## Cd2AuAlS4 in I-42m
ML-r2SCAN meta-GGA results
electronic permittivity by r2SCAN: 6.12

## In2AlVO6 in P-6m2
ML-HSE06 hybrid DFT results
electronic permittivity: 4.16

## CsTiPdF6 in Imma
ML-HSE06, on the structure from r2SCAN+U results
electronic permittivity: 2.59

## CaMo2O2(Se2O7)2 in P21/c
ML-r2SCAN+U and HSE06 results
electronic permittivity: 3.52

## AgYMo6Se6S2 in P-4m2
ML-r2SCAN meta-GGA results
electronic permittivity by r2SCAN: 13.4

## BaP10 in Cmc21
ML-HSEsol results
electronic permittivity: 8.2

## GaTi3O6 in I-42d
ML-HSE06 hybrid DFT results
electronic permittivity: 5.12

## Ga7BN8 in Cm
ML-r2SCAN meta-GGA results
electronic permittivity: 5.45

## Sr2PdO4 in Pbam
ML-r2SCAN meta-GGA results
electronic permittivity: 5.70

## SbAuO2 in C2/c
ML-r2SCAN meta-GGA results
electronic permittivity by r2SCAN: 5.65

## MgMoO4 in P2/c
ML-HSE06 hybrid DFT results
electronic permittivity: 4.26

## NaCaO(OH) in C2/m
ML-r2SCAN meta-GGA results
electronic permittivity: 2.69

## Mn(OH)Cl in P222
ML-HSE06 hybrid DFT results
electronic permittivity: 3.05

## MgHfSb2O8 in P21
ML-r2SCAN meta-GGA results
electronic permittivity by r2SCAN: 3.97

## Rb2CdGeO4 in I-4
ML-r2SCAN meta-GGA results
electronic permittivity: 3.05

## HgGa2Te2 in R-3m
ML-HSE06 hybrid DFT results
electronic permittivity: 8.9